Values estimated by a neural network for known or invented materials (not calculations):

Task: estimate the ML-r2SCAN result for Zr3Sn2C2 (P-3m1).
Answer: universal anisotropy 0.29

Task: estimate the ML-r2SCAN result for TaMoAs4 (Cm).
Answer: universal anisotropy 0.30

Task: estimate the ML-r2SCAN result for Sr4Nb4InOsAu (P4/mmm).
Answer: universal anisotropy 0.92

Task: estimate the ML-r2SCAN result for Sc3NiRhCuAl3 (Cm).
Answer: universal anisotropy 1.47

Task: estimate the ML-r2SCAN result for Mg5Hf6 (Pnnm).
Answer: universal anisotropy 1.08

Q: What does ML-r2SCAN give for Sr6Ni5Mn (Cmmm)?
A: The universal anisotropy is 0.36.

Q: What does ML-r2SCAN give for ScZrAu6 (Pmm2)?
A: The universal anisotropy is 0.42.

Q: What does ML-r2SCAN+U give for Sr3Ga2FeF15 (P2_1/c)?
A: The universal anisotropy is 0.42.